# ML estimates for materials that may not exist (not simulated directly)

We ran ML-r2SCAN+rVV10 on Cu₁₄Hf₇Se₄Ta₃Te₂₈ (No. 65) and found that its predicted VBM–CBM gap is 0.00 eV.